{"formula": "RbZnBi6", "sg": "Amm2", "xc": "ML-r2SCAN", "volume per atom [A^3/atom]": 35.9}
{"formula": "Yb4CuAu3", "sg": "P4/mmm", "xc": "ML-r2SCAN", "volume per atom [A^3/atom]": 22.4}